Machine-learning estimates, not calculations

rhombohedral LaAlO3, Sc_Al-Sr_Al complex by surrogate HSE06 → binding energy of the complex formed via Sc_Al(0) + Sr_Al(+2) → Sc_Al–Sr_Al(+2) 0.07 eV
Hf0.5Zr0.5O2 in hafnia's polar orthorhombic form, with Hf and Zr in alternate (001) planes, Ga on Zr's site next to Sc on Hf's site by surrogate HSE06 (remark: shallow levels aren't counted) → transition level for +1/0 relative to the VBM 0.58 eV